Properties predicted by machine learning for known or invented materials (not calculations):

BaMg2PtO5 (Immm, orthorhombic) by ML-HSE06 -> predicted E_g 2.13 eV
MgSiO3 (C2/c, monoclinic), aluminum substitutional on magnesium (Al(Mg)), at the chemical potential limit most favorable to the defect by ML-r2SCAN with HSE06 band edges (remark: further charges may be stable) -> defect formation energy with E_F halfway between the VBM and CBM -0.26 eV
Hf6IrGa2 (Cmcm, orthorhombic) by ML-r2SCAN -> E_form -0.52 eV per atom
amorphous Si0.78Mg0.12Sc0.1O1.447N0.255 by an ML model of a learned potential -> mass density 2.56 g cm⁻³
ScHf2Co9 (R-3m) by ML-r2SCAN -> predicted E_g 0.00 eV
Li3LaBe45Cu5Pd6 (P-6m2, hexagonal) by ML-r2SCAN -> shear modulus G 103 GPa
YbGaO3 (P63/mmc), O migration by the vacancy mechanism, charge: -2, path: the easiest by ML-HSE06 on a learned potential's paths -> activation barrier for hopping 0.84 eV
I4/mmm Ca4As2O(101) on Fm-3m MgSe(100) by ML-r2SCAN+rVV10 with HSE06 band edges -> valence band offset E_v(film) − E_v(substrate) 1.19 eV
K3TaS4 (Pnma, orthorhombic), hafnium substitutional on tantalum (Hf(Ta)) by ML-r2SCAN+rVV10 with HSE06 band edges (remark: further charges may be stable) -> (0/-) thermodynamic transition level above the valence band edge 1.09 eV
BaTiO3 (010) [Amm2]/YNiBi (110) [F-43m] interface by ML-r2SCAN+rVV10 (remark: this method failed a lab check) -> W_sep 1.50 J m⁻²
Ca3TaNb2As6 (C2/m) by ML-r2SCAN -> E_form -0.94 eV per atom
amorphous 77SiO2–15ZrO2–4TiO2–4HfO2 (mol%) by ML-r2SCAN+rVV10 (remark: a learned potential made the glass) -> mass density 2.87 g cm⁻³
Pt2Te2S (R-3m, rhombohedral) by ML-r2SCAN+rVV10 -> E_form -0.36 eV per atom
orthorhombic Pt3Si, (110) facet by ML-PBEsol -> surface formation energy 1.71 J m⁻²
Sr2GaSiP (P2_1/m, monoclinic), sulfur substitutional on phosphorus (S(P)) by ML-r2SCAN+rVV10 with HSE06 band edges (remark: further charges may be stable) -> (+/0) thermodynamic transition level above the valence band edge 0.41 eV
amorphous Si47Al23Mg20Ta10 oxide by ML-HSE06 (remark: a learned potential made the glass) -> predicted E_g (with band tails) 5.34 eV
P4/mmm CoPt(001) on P-4m2 InGaP2(112) [zincblende (110)] by ML-r2SCAN+rVV10 with HSE06 band edges (remark: this method failed a lab check) -> n-type barrier height 0.83 eV
RbErS2 (0001) [R-3m]/Ba2ZnSb2 (110) [Ibam] interface by ML-r2SCAN+rVV10 (remark: this method failed a lab check) -> W_sep 0.58 J m⁻²
SrHCl (001) [P4/nmm] on top of Cu3PSe4 (010) [Pmn2_1] by ML-r2SCAN+rVV10 with HSE06 band edges -> valence band offset E_v(film) − E_v(substrate) -1.52 eV
Mg2BeZn2Se5 (Imm2, orthorhombic) by ML-HSE06 -> high-frequency dielectric constant ε_∞ 5.16
SmPtGe (Pmmn, orthorhombic) by ML-r2SCAN (remark: 4f levels left out) -> predicted E_g 0.00 eV
V2ZnCd2O8 (P-1), (1-10) surface by ML-r2SCAN -> ionization energy 7.15 eV
Ge5Si11 (Cm, monoclinic), antimony substitutional on germanium (Sb(Ge)) by ML-HSE06 (remark: further charges may be stable) -> (+/0) thermodynamic transition level above the valence band edge 1.03 eV
BaSiN2 (010) [Cmce]/MgTa2O6 (100) [P4_2/mnm] interface by ML-r2SCAN+rVV10 (remark: this method failed a lab check) -> W_sep 0.54 J m⁻²
Ba4MgPdAu2 (I4/mcm, tetragonal), (211) facet by ML-r2SCAN -> surface formation energy 0.46 J m⁻²
Cd6Y2Al4O15 (C2, monoclinic) by ML-r2SCAN -> high-frequency dielectric constant ε_∞ 3.82
Y2WN4 (Fddd, orthorhombic), temperature: 300 K by ML-r2SCAN -> κ_L (isotopically pure) 10.4 W/m·K
TiCo4Ge3 (P4/mmm, tetragonal), neutral vacancy on the cobalt sublattice (V(Co)), at the Co-rich extreme by ML-r2SCAN -> defect formation energy 0.02 eV
Cu (111) on top of CaO (001) (rock salt type) by ML-r2SCAN+rVV10 (remark: this method failed a lab check) -> W_sep 0.86 J m⁻²
Cr2BiTe (Pbcm, orthorhombic), (210) facet by ML-PBEsol -> work function φ 4.32 eV
amorphous Sb5Se85S10 by ML-r2SCAN (remark: a learned potential made the glass) -> static dielectric constant ε_0 9.0
amorphous As23Ge4Se73 by ML-r2SCAN+rVV10 (remark: a learned potential made the glass) -> mass density 4.32 g cm⁻³